Estimates from a network trained on simulations for materials that may not exist (not first-principles results):

Formula	Space group	System	Method	Remark	Result
SrSn0.5Ge0.5O3/PbTiO3 on SrTiO3(001)	-	-	an ML model of a dielectric-dependent hybrid with spin–orbit coupling	this method failed a lab check	electron barrier from SrSn0.5Ge0.5O3 into PbTiO3 0.4 eV
Ag3Mg2TaO6	C2/m	-	ML-HSE06	-	estimated band gap 2.9 eV
CdSiAsP	No. 24	Si on the Cd site	ML-HSE06	further charges may be stable	charge-state transition level (+/0) referenced to the VBM 1.3 eV
Fm-3m KCl(100) on P21/c La2SiO5(100)	-	-	ML-r2SCAN+rVV10	this method failed a lab check	interfacial work of separation 0.6 J/m^2
Ag2ThBr8	No. 12	-	ML-r2SCAN+rVV10	-	G 5 GPa
bilayer BiSe2S	-	-	ML-r2SCAN+rVV10	this method failed a lab check	work of adhesion 0.32 J/m^2
ErAuCo	No. 74	-	ML-r²SCAN	4f levels left out	estimated band gap 0.0 eV
Cs2BaZn4Ga4Ta8O32	No. 1	-	ML-r²SCAN	-	heat of formation -2.6 eV/atom